Within ML-DFT-r2SCAN, Ba5B4O10H2 (space group Pca21) is found to have a hole Frohlich coupling of 12.
Within ML-DFT-r2SCAN, SrGe2O4 (space group P21/c) is found to have a hole Frohlich coupling of 6.
Within ML-DFT-r2SCAN, BiAlF6 (space group R-3) is found to have a hole Frohlich coupling of 10.
MnSeS (space group P213) was studied in ML-DFT-r2SCAN, where its hole Frohlich coupling equals 0.5.
Ba2TiS4 (space group P21/m) was studied in ML-r²SCAN+rVV10 and r²SCAN, where its hole Frohlich coupling equals 4.
Within ML-r²SCAN+rVV10 and r²SCAN, AgIn3P2Te2 (space group P-4m2) is found to have a hole Frohlich coupling of 0.28.
Within ML-r²SCAN+rVV10 and r²SCAN, BaCu2PtS4 (space group I222) is found to have a hole Frohlich coupling of 1.1.
Within ML-DFT-r2SCAN, Li6WN4 (space group P42/nmc) is found to have a hole Frohlich coupling of 2.1.
Na3Mg3InSb4 (space group P63mc) was studied in ML-DFT-r2SCAN, where its hole Frohlich coupling equals 0.9.
Within ML-DFT-r2SCAN, ThAsF (space group R-3m) is found to have a hole Frohlich coupling of 1.1.
Cs2SiS3 (space group Cmc21) was studied in ML-DFT-r2SCAN, where its hole Frohlich coupling equals 7.
Be26Zn6Se3S30O (space group P-4) was studied in ML-DFT-r2SCAN, where its hole Frohlich coupling equals 1.1.
MgPbN2 (space group Pna21) was studied in ML-DFT-r2SCAN, where its hole Frohlich coupling equals 0.9.
Li5Tb4Si4O16F (space group I-4) was studied in ML-DFT-r2SCAN, where its hole Frohlich coupling equals 10.
Within ML-r²SCAN+rVV10 and r²SCAN, Al2NP (space group R3m) is found to have a hole Frohlich coupling of 0.6.
Within ML-DFT-r2SCAN, La3Ga5O12 (space group Ia-3d) is found to have a hole Frohlich coupling of 5.
Within ML-r²SCAN+rVV10 and r²SCAN, Y2TeS2 (space group Immm) is found to have a hole Frohlich coupling of 1.3.
Within ML-DFT-r2SCAN, CsSr(P3)3 (space group C2/c) is found to have a hole Frohlich coupling of 1.7.
Ra7Nb7Cu10PS25 (space group F-43m) was studied in ML-DFT-r2SCAN, where its hole Frohlich coupling equals 2.4.
Ac3Si2O7Cl3 (space group P21) was studied in ML-DFT-r2SCAN, where its hole Frohlich coupling equals 10.
Cs3Co2AgSn3F18 (space group P21/c) was studied in ML-r²SCAN+rVV10 and r²SCAN, where its hole Frohlich coupling equals 20.
Within ML-r²SCAN+rVV10 and r²SCAN, Al5Fe4Cu5P6Se30 (space group C2) is found to have a hole Frohlich coupling of 0.7.
Within ML-DFT-r2SCAN, AlVO4 (space group C2/m) is found to have a hole Frohlich coupling of 4.
Within ML-r²SCAN+rVV10 and r²SCAN, Ba4Ge4TeS13 (space group P2/m) is found to have a hole Frohlich coupling of 4.
Within ML-DFT-r2SCAN, Na5Tb4Ge4O16F (space group I-4) is found to have a hole Frohlich coupling of 11.
Within ML-r²SCAN+rVV10 and r²SCAN, C(TeO3)Br (space group P21/c) is found to have a hole Frohlich coupling of 4.
BaAgAuZnS4 (space group C2) was studied in ML-r²SCAN+rVV10 and r²SCAN, where its hole Frohlich coupling equals 1.2.
Within ML-DFT-r2SCAN, La2TiO5 (space group P21/c) is found to have a hole Frohlich coupling of 6.
BaCaSb2O7 (space group Pnma) was studied in ML-DFT-r2SCAN, where its hole Frohlich coupling equals 6.
Ba2BN2H (space group Pnma) was studied in ML-DFT-r2SCAN, where its hole Frohlich coupling equals 4.
Within ML-DFT-r2SCAN, AgGaSnS4 (space group R3m) is found to have a hole Frohlich coupling of 1.5.
NeMgSi2HgP6 (space group Pna21) was studied in ML-r²SCAN+rVV10 and r²SCAN, where its hole Frohlich coupling equals 0.5.